Surrogate-model predictions for materials that may not exist (not simulated directly).

formula  symmetry  system  theory  remark  result
RbB3  P4/mbm  Y on Rb's site  an ML model of the study of a defect (r²SCAN, against HSE06's band edges)  further charges may be stable  ΔE_f of the defect at midgap under optimal growth conditions for its formation 3.03 eV
Y2RhCuGa4  Amm2  -  ML-r²SCAN  -  plasma frequency 3.86 eV
tetragonal PtS(001)/orthorhombic CaB2O4(101)  -  -  ML-r²SCAN+rVV10 with HSE06 band edges  -  valence band offset (PtS relative to CaB2O4) 2.69 eV
trigonal CaMg2N2  P-3m1  K_Ca defect, at the allowed chemical potentials that minimize its formation energy  ML-r²SCAN with HSE06 band edges  further charges may be stable  formation energy with the Fermi level at midgap 1.24 eV
(001) orthorhombic CaMnPtSi2Ta5 surface  Cmcm  -  ML-r²SCAN  -  WF 2.96 eV
amorphous Ta49Sb34Y17 oxide  -  -  ML-r²SCAN  a learned potential made the glass  predicted E_g (with band tails) 3.50 eV
Al0.625Ga0.375As/InP heterojunction (substrate: GaAs(001))  -  -  ML-HSE06 + spin-orbit coupling  this method failed a lab check  conduction band offset (InP relative to Al0.625Ga0.375As) -0.50 eV
orthorhombic S2SeSr2Zn  Cmc2_1  V_S defect  ML-r²SCAN with HSE06 band edges  further charges may be stable  acceptor ionization energy (-1/0) 3.10 eV
Cu(001) on Y2Si2O7(111) (thortveitite structure)  -  -  ML-r²SCAN+rVV10 with HSE06 band edges  -  electron barrier height 2.36 eV
triclinic As2Mg3NaO11Sb  P1  -  ML-r²SCAN  -  m_h* 10.1 mₑ
(310) tetragonal O5Se5Si4 surface  I4/mmm  -  ML-r²SCAN+rVV10  -  surface energy per unit area 0.36 J/m2
hexagonal Ca3Cl8Pb  P6_3mc  -  ML-HSEsol  -  predicted band gap E_g 5.38 eV
film of La(001) on Mo-terminated Mo2B(001) (CuAl2 structure)  -  -  ML-r²SCAN+rVV10  this method failed a lab check  separation work 2.95 J/m2
amorphous W82B14Fe4  -  -  ML-r²SCAN  a learned potential made the glass  formation energy per atom 0.27 eV atom⁻¹
monoclinic CCl5Gd3  C2/c  -  ML-r²SCAN+rVV10  -  m_h* 4.4 mₑ
Ti2VCo20B6  Fm-3m  -  ML-r²SCAN  -  modulus of rigidity (G) 117 GPa
tetragonal Al2MoO6  P4_2/mnm  -  ML-r²SCAN  -  electronic dielectric permittivity ε_el (r2SCAN meta-GGA) 5.33
tetragonal Al4Re8ScTi3  I4/m  -  ML-HSE  -  predicted band gap E_g 0.00 eV
monoclinic Cu6Ni5Pd3W3  Pm  -  ML-r²SCAN  -  ρ(300 K) 24.6 μΩ-cm
rhombohedral BaSiF6(11-20) deposited on cubic InP(110)  -  -  ML-r²SCAN+rVV10  this method failed a lab check  ideal work of separation (W_sep) 0.33 J/m2
triclinic MgO12Ta4V  P1  -  ML-r²SCAN+U  -  bulk modulus B_0 151 GPa
triclinic BaP8  P-1  -  ML-r²SCAN  -  electronic dielectric permittivity ε_el (r2SCAN meta-GGA) 9.8
P63/mmc WSe2(0001) on Fm-3m SrO(100)  -  -  ML-r²SCAN+rVV10  this method failed a lab check  ideal work of separation (W_sep) 0.40 J/m2
single-layer SnS2 in contact with Pd(110)  -  -  ML-r²SCAN+rVV10  -  rigid work of separation 1.96 J/m2